Calculated results with some random noise added

Within approximate HSE06, a vacancy left by a missing Al atom next to the V_N defect in wurtzite AlN is found to have a 0/-1 ionization level above the VBM of 2.42 eV. Within approximate HSE06, the 1NN complex of Nb on the Hf sublattice with one C atom in place of a host O atom in monoclinic HfO2 is found to have a location of ε(+4/+3) above the valence band edge of 2.67 eV. Within approximate HSE06, substitutional Ga on the Al site adjacent to La substituting for Al in corundum (Al2O3) is found to have a transition level above valence band (+2/+1) of 0.87 eV. Within approximate HSE06, substitutional Mg on the Ga site immediately neighbouring the C-on-O substitution in β-Ga2O3 (remark: C_O–Mg_Ga(+5) has rearranged away from the named sites; C_O–Mg_Ga(+5) may not be converged; the host may rearrange around C_O–Mg_Ga(+3); the host may rearrange around C_O–Mg_Ga(+5)) is found to have a transition level above valence band (+5/+3) of 1.86 eV. Within approximate HSE06, the first-neighbour pair formed by S substituting for C and one Ge atom in place of a host Si atom in 4H-SiC is found to have a thermodynamic +1/0 level above the valence band of 2.98 eV. Within approximate HSE06, the Ti_Mg-V_Mg pair in rock-salt MgO is found to have a location of ε(-1/-2) above the valence band edge of 6.23 eV.